Machine-learning estimates, not calculations

Pd at a C site paired with an O atom at an interstitial site in 4H-SiC (P63mc) was studied in surrogate HSE06, where its binding energy (positive if they attract) (Pd_C(+1) + O_i(0) → Pd_C–O_i(+1)) equals 1.34 eV.